Estimates for ideal, clean interfaces

{"compound": "Zr(10-11) deposited on Hf₃Si₂(111)", "method": "ML-r²SCAN+rVV10", "work of separation W_sep [J m-2]": 3.97}
{"compound": "HfC(100) deposited on Ga(001)", "method": "ML-r²SCAN+rVV10", "work of separation W_sep [J m-2]": 1.81}
{"compound": "TiSi₂(021) (Cmcm) deposited on Sr₃As₄(010)", "method": "ML-r²SCAN+rVV10", "remark": "this method failed a lab check: work of separation", "work of separation W_sep [J m-2]": 1.13}
{"compound": "AgMg(110) on Sb2O3(100) (valentinite structure)", "method": "ML-r²SCAN+rVV10", "remark": "this method failed a lab check: a work of adhesion's change between two substrates", "work of separation W_sep [J m-2]": 0.3}
{"compound": "Pnnm NiSb2(101) on Pm-3m HfIr3(100)", "method": "ML-r²SCAN+rVV10", "work of separation W_sep [J m-2]": 3.28}
{"compound": "SrNbO₃(100) deposited on LaCuOS(102)", "method": "ML-r²SCAN+rVV10", "remark": "this method failed a lab check: work of separation", "work of separation W_sep [J m-2]": 1.47}
{"compound": "Fm-3m Al(100) on Pm-3m Fe4N(110)", "method": "ML-r²SCAN+rVV10", "work of separation W_sep [J m-2]": 3.76}
{"compound": "BaMoO₃(110) deposited on K₂PdCl₆(110)", "method": "ML-r²SCAN+rVV10", "remark": "this method failed a lab check: work of separation", "work of separation W_sep [J m-2]": 1.56}
{"compound": "HoN(100) deposited on ferroelectric orthorhombic ZrO₂(110)", "method": "ML-r²SCAN+rVV10", "work of separation W_sep [J m-2]": 1.73}
{"compound": "ThSe(100) deposited on LiBr(100)", "method": "ML-r²SCAN+rVV10", "remark": "this method failed a lab check: work of separation", "work of separation W_sep [J m-2]": 0.46}
{"compound": "HfH₂(101) deposited on NdZn(110)", "method": "ML-r²SCAN+rVV10", "work of separation W_sep [J m-2]": 1.92}
{"compound": "RbSmSe₂(0001) deposited on Si(111)", "method": "ML-r²SCAN+rVV10", "work of separation W_sep [J m-2]": 0.42}
{"compound": "P6/mmm NbB2(10-11) on C2/m Ga2O3(100)", "method": "ML-r²SCAN+rVV10", "remark": "this method failed a lab check: work of separation", "work of separation W_sep [J m-2]": 0.8}
{"compound": "LaS(100) deposited on KI(110)", "method": "ML-r²SCAN+rVV10", "remark": "this method failed a lab check: work of separation", "work of separation W_sep [J m-2]": 0.39}
{"compound": "C2/m Pt3Si(10-1) on Pm-3m Ti3AlN(110)", "method": "ML-r²SCAN+rVV10", "work of separation W_sep [J m-2]": 5.15}
{"compound": "interface between CuZn(110) and AlF₃(10−10) (rhombohedral trifluoride structure)", "method": "ML-r²SCAN+rVV10", "remark": "this method failed a lab check: a work of adhesion's change between two substrates", "work of separation W_sep [J m-2]": 0.22}